| Crystal | Symmetry | Method | Result |
|---|---|---|---|
| TiNiRh2 | P4/mmm, no. 123 | ML-DFT-r2SCAN | transport spin polarisation -15 % |
| Al0.8125In0.1875As/Al0.6875Ga0.3125As0.125P0.875 interface, coherently strained to (001)-oriented GaAs0.875P0.125 | - | ML-HSE06 + spin-orbit coupling | predicted E_g(In0.1875Al0.8125As) 1.8 eV |